According to ML-r2SCAN meta-GGA, rhombohedral K2CdGeCl6 in R3, #146 has a non-SOC r2SCAN band gap of 2.59 eV.